# ML estimates for real and hypothetical materials (not simulated directly)

| compound | symmetry | theory | electron band mass [m₀] |
|---|---|---|---|
| Ge10H13O11Pr | P-1 | ML-r2SCAN+rVV10 | 1.84 |